According to ML-DFT (r2SCAN), orthorhombic Mg3Zn5PIr2Pd6 (Imm2) has a resistivity at 300 K of 14 μΩ cm.
At the ML-r²SCAN+rVV10 level, cubic Ni7CuU7Ca3N7 (F-43m) shows a formation energy of -0.9 eV/atom.
At the ML-r²SCAN+rVV10 with HSE06 band edges level, Li(110) on LaScO3(001) (orthorhombic perovskite structure) shows an electron barrier of 1.3 eV.
According to ML-DFT (r2SCAN), rhombohedral Pt2Ca4Ge (R-3m) has a plasma frequency of 2.9 eV.
According to ML-hybrid DFT (HSE06), trigonal PbRh2Li4Rb6F20 (P-3) has an estimated band gap of 3.4 eV.
At the ML-r²SCAN+rVV10 level, orthorhombic MnSrBaSe3 (Cmcm) shows an electron effective mass of 0.6 m_e.
At the ML model of the study of adsorption in HSE06+D4 (starting from r²SCAN+rVV10's structures) level, tetragonal ZnBeSi2P4(101) (I-4) shows an adsorption energy of O by HSE06+D4 of -0.7 eV.
According to ML-hybrid DFT (HSE06), amorphous Al54Sc22Se18Sr6 oxide (remark: a learned potential made the glass) has an estimated gap with tail states of 5.0 eV.
According to ML-DFT (r2SCAN), a neutral vacancy on the Ca sublattice in monoclinic Mn8Ca3NaO16 (Pm) (Ca-rich) has a formation energy of 7.1 eV.
At the ML-r²SCAN+rVV10 with HSE06 band edges level, Fm-3m LiBr(110) on R-3 Y6WO12(10-11) shows a valence offset (film less substrate) of 0.4 eV.
At the ML-r²SCAN+U level, rhombohedral cobaltous oxide(01-12) (R-3m) (from the bulk band edges) shows an ionization potential of 5.1 eV.
According to ML-r²SCAN+rVV10 with HSE06 band edges, the SrMoO4(001) (scheelite type)/Ir(001) interface has an electron barrier of 1.4 eV.
At the ML-r²SCAN+rVV10 level, monolayer PtSe2 on Sb(01-12) shows a unrelaxed work of separation of 0.4 J/m².
At the ML-r²SCAN+rVV10 level, the Hf3Te2 bilayer (remark: this method failed a lab check) shows a work of separation of 0.46 J/m².
According to ML-DFT (r2SCAN), cubic ZrRbO3Cl (P2_13) has a formation energy of -2.6 eV/atom.
According to ML-r²SCAN+rVV10, orthorhombic Os3Te2Se4(001) (Pbca) has a surface energy of 1.3 J/m2.